compound  space group  case  functional  remark  result
tin  No. 141  Au in dilute solid solution  ML-r2SCAN meta-GGA  -  heat of solution ΔH_sol from the pure element 0.14 eV
LiY5Hf4Si3B6  No. 1  -  ML-r2SCAN meta-GGA  -  bulk modulus B0 101 GPa
Ba3In2WO9  Immm  (001) surface, from the bulk band edges  ML-r2SCAN meta-GGA  -  ionization energy 4.77 eV
Zr5V4  No. 193  -  ML-r2SCAN+rVV10  -  formation enthalpy 0.09 eV per atom
ordered TiMo0.75W0.25C2  No. 111  -  ML-r2SCAN meta-GGA  -  shear modulus 211 GPa
Y6AsP5  C2/m  -  ML-r2SCAN+rVV10  -  shear modulus 64 GPa
TaB on α-Ga2O3(0001)  -  -  ML-r2SCAN with HSE06 band edges  this method failed a lab check  n-type Schottky barrier height 0.22 eV
Fm-3m Co2MnSi(111)/Im-3 IrP3(110) interface  -  -  ML-r2SCAN+rVV10 with HSE06 band edges  this method failed a lab check  n-type Schottky barrier height 1.02 eV
Re(0001) on KTaO3(110) (cubic perovskite structure)  -  -  ML-r2SCAN+rVV10  this method failed a lab check  W_sep 1.28 J/m2
Y12Ru3In2  No. 139  pair of Ru_Y and Y_Ru antisite defects, charge: 0  ML-r2SCAN meta-GGA  -  energy required to interchange two atoms on nearby lattice sites 3.20 eV
film of PdTi on HfO2, interfacial oxygen 7 nm⁻²  -  -  ML-r2SCAN meta-GGA  a learned potential made the glass  W_sep (unrelaxed) 4.08 J/m2
Cs2Hf5O13  I4mm  -  ML-HSE06 hybrid DFT  -  ε∞ 3.23
film of Hf3Cu on HfO2  -  -  ML-r2SCAN meta-GGA  a learned potential made the glass  W_sep (unrelaxed) 3.70 J/m2
Al2(CN2)3  No. 167  -  ML-r2SCAN meta-GGA  -  ε∞ 3.70
LuNbO4  P2/c  Nb on Lu's site  ML-r2SCAN with HSE06 band edges  further charges may be stable  E(1+/0) - E_VBM 3.98 eV
ScAlTe3  No. 160  -  ML-r2SCAN+rVV10  without LO-TO splitting  ω_max(Γ) 355 cm^-1
Th5N6H2  No. 166  -  ML-r2SCAN+rVV10 and HSE06  -  static εr 27.0
GaFeWO4F3  P42/mnm  -  ML-r2SCAN+U+rVV10 and HSE06  -  static εr 14.8
amorphous Sc42Al28Si21Ti9 oxide  -  -  ML-r2SCAN meta-GGA  a learned potential made the glass  predicted gap with tail states 3.47 eV
Ag(001)/PbWO4(001)  -  -  ML-r2SCAN+rVV10  this method failed a lab check  W_sep 0.57 J/m2
a-Ge0.22As0.26Te0.3Se0.22  -  -  ML-r2SCAN meta-GGA  a learned potential made the glass  static k value 16.2
AgCuCsGaTe4  No. 82  -  ML-r2SCAN+rVV10  -  bulk modulus B0 34.9 GPa
P-3m1 BaMg2P2(0001) on Fm-3m CeO2(110)  -  -  ML-r2SCAN+rVV10 with HSE06 band edges  -  Ev(BaMg2P2) - Ev(CeO2) 2.36 eV
PbGd2Se4  No. 10  -  ML-r2SCAN+rVV10  without LO-TO splitting  ω_max(Γ) 187 cm^-1